Estimates, from a fitted model

# ML-estimated Young's modulus [GPa]; ML-estimated Debye temperature [K]; ML-estimated total thermal conductivity [W m⁻¹ K⁻¹]; ML-estimated atomic volume [Å³ per atom]; ML-estimated linear thermal expansion coefficient [10⁻⁶ K⁻¹]
tetragonal Tm$_2$SrAl$_2$O$_7$ (I4/mmm): 270 581 3.79 11.03 8.9
Ti$_{1.7}$Ni$_2$Sn$_{1.3}$: 161 350 4.67 15.29 11.9
Hf$_4$ZrS$_4$O: 199 337 8.4 16.71 8.9
BaBi$_4$Se$_7$: 49.2 173 0.64 29.4 14.8
Re$_3$Ge$_{6.2}$B$_{0.8}$: 269 419 12.5 14.77 9.3
Ti$_3$Co: 106 364 7.2 15.25 10.0
Mo0.82Re0.18: 342 422 48.6 15.36 5.7
rhombohedral Nd$_6$WO$_{12}$ (R$\bar{3}$): 165 385 1.99 14.94 9.5
Si$_2$Ta$_2$O: 282 412 18.6 13.98 7.6
Al$_{1.17}$Pt$_{2.83}$: 236 298 19.9 14.57 10.6
MnCO2: 75 418 4.37 11.81 12.0
Cs$_4$O$_3$: 19.8 128 0.85 28.4 27.3
orthorhombic Li$_{0.97}$Cu$_{0.03}$B$_3$O$_5$ (Pna2$_1$): 114 676 6.0 9.02 12.1
AuS$_3$: 31.2 175 3.53 22.6 20.7
hexagonal Ti$_5$H$_3$ (P6$_3$/mcm): 150 490 16.8 11.64 10.6
TiRuSb: 133 298 11.7 18.84 9.2
CsGa0.33W1.67O6: 86 280 1.56 15.61 12.9
CsAl$_4$GaTe$_8$: 31.6 171 0.87 33.9 15.6
CrAs$_2$RuO$_{10}$: 60 334 3.68 13.99 10.1
Ti2P8C9N: 45.0 334 7.0 18.05 11.8
Sr$_4$HfSn$_3$O$_{12}$: 215 490 3.12 13.28 8.1
B$_{0.24}$Al$_{0.56}$Co$_{6.32}$W$_{0.88}$: 264 449 16.0 11.37 10.7
Ti$_{0.46}$V$_{0.54}$C: 485 913 30.1 9.70 8.0
Ni$_{0.57}$Cr$_{0.43}$: 242 493 26.3 11.54 12.0